Learned estimates of DFT results.

formula	symmetry	system	method	remark	result
GaS(331)	Fm-3m	-	ML-r2SCAN	-	r²SCAN adsorption energy of S -0.03 eV
HfTa2B2	Immm	(011) surface	ML-r2SCAN	-	surface energy γ 3.17 J/m²
LiLaTe2	R-3m	(01-15) surface	ML-RPBE	-	RPBE adsorption energy of CO -0.25 eV
Fe(110)/α-In2Se3 monolayer (octahedral In down)	-	-	ML-r2SCAN+rVV10 with HSE06 band edges	this method failed a lab check	n-type Schottky barrier height 0.01 eV
Hf4Ta2C3N6	P-4m2	-	ML-PBEsol	-	rigidity modulus 153 GPa
MgAl3	P3m1	-	ML-r2SCAN	-	enthalpy of formation 0.04 eV atom⁻¹
In2AlN3(010)	Imm2	-	ML-r2SCAN+rVV10	-	surface energy γ 1.90 J/m²
Al2O3–La3Cd interface	-	-	ML-r2SCAN	a learned potential made the glass	unrelaxed interfacial separation energy per unit area 2.92 J/m²
HfIrB(312)	I4mm	-	ML-r2SCAN	-	surface energy γ 2.29 J/m²
Fe2CoSnC	Cmmm	-	ML-r2SCAN	without LO-TO splitting	highest-frequency Γ mode without LO–TO splitting 712 cm^-1
interface of InxGa1−xN (x = 0.25) with ZnO (substrate: GaN(0001))	-	-	ML-HSE06 + SOC	this method failed a lab check	conduction band offset (ZnO relative to In0.25Ga0.75N) 0.30 eV
ZrSiS/WSe2 monolayer	-	-	ML-r2SCAN+rVV10 with HSE06 band edges	this method failed a lab check	n-type Schottky barrier height 1.35 eV
CeNb2PdPt17	P-62m	-	ML-r2SCAN	-	plasma energy ħω_p 3.03 eV
GaSb/ZnSe0.625Te0.375 on InP(001)	-	-	ML-HSE06 + SOC	this method failed a lab check	valence band offset (GaSb relative to ZnSe0.625Te0.375) 1.29 eV
lanthanum in aluminum at 900 K	-	-	ML-r2SCAN	-	free energy of solute segregation to grain boundaries -1.78 eV
cubic ScPdSb(100)/cubic CoSi(100) interface	-	-	ML-r2SCAN+rVV10	this method failed a lab check	ideal work of separation 2.38 J/m²
amorphous Cu40Sb21Te39 (at.%)	-	-	ML-r2SCAN+rVV10	a learned potential made the glass	volumetric mass density 6.28 g/cc
LiAlCO4·H2O	Pna21	-	ML-r2SCAN	-	static relative permittivity 5.38
TiVC3	P1	-	ML-r2SCAN	-	ρ(300 K) 56 micro-ohm cm
cubic NaCl(100)/c-BN(100)	-	-	ML-r2SCAN+rVV10 with HSE06 band edges	-	valence band offset (NaCl relative to BN) -2.35 eV
AgCd2AlSe4	I-42m	F on Se's site	an ML model of the study of a defect (r2SCAN+rVV10, against HSE06's band edges, with one trapped carrier's self-interaction removed)	further charges may be stable	E_f(defect) at E_F = (E_V + E_C)/2 for the most favorable chemical potentials 1.73 eV
NaLiBeF4	I-4	S on F's site	ML-r2SCAN with HSE06 band edges	further charges may be stable	acceptor level (0/−) above E_v 5.54 eV
GaAlSb2	R3m	Mg on Ga's site	an ML model of the study of a defect (r2SCAN, against HSE06's band edges)	further charges may be stable	E_f(defect) at E_F = (E_V + E_C)/2 for the most favorable chemical potentials 0.38 eV
TiNi on AlGaN2(000-1)	-	-	ML-r2SCAN with HSE06 band edges	this method failed a lab check	n-type Schottky barrier height 1.33 eV
beta-W	-	dilute Ga solute	ML-r2SCAN	-	enthalpy of dissolution of the solute from its elemental form 0.50 eV
I41/amd Sn(110) on Pnma LaInO3(100)	-	-	ML-r2SCAN+rVV10	this method failed a lab check	ideal work of separation 1.05 J/m²
Mg3BeTe4	Pmn2_1	missing beryllium atom (V_Be), in the growth environment that most promotes this defect	ML-r2SCAN with HSE06 band edges	further charges may be stable	formation energy ΔE_f with the Fermi level at the center of the bandgap 0.59 eV
interface of Ge with In0.125Al0.875As0.25P0.75 (substrate: In0.25Ga0.75As(001))	-	-	ML-HSE06 + SOC	this method failed a lab check	conduction band offset (In0.125Al0.875As0.25P0.75 relative to Ge) -0.02 eV
NH4Ag2F5·NH3(010)	Cc	-	ML-r2SCAN+rVV10	-	ionization potential (IP) 6.13 eV
hexagonal Co(0001) on top of triclinic In4Sn3O12(001)	-	-	ML-r2SCAN+rVV10 with HSE06 band edges	this method failed a lab check	n-type Schottky barrier height -0.32 eV
interface of In0.9375Al0.0625As0.9375Sb0.0625 with In0.375Al0.625As0.75Sb0.25 (substrate: GaAs(001))	-	-	ML-HSE06 + SOC	this method failed a lab check	valence band offset (In0.9375Al0.0625As0.9375Sb0.0625 relative to In0.375Al0.625As0.75Sb0.25) 0.13 eV
TiNi2Ga on AlGaAs2(001)	-	-	ML-r2SCAN with HSE06 band edges	this method failed a lab check	n-type Schottky barrier height 0.74 eV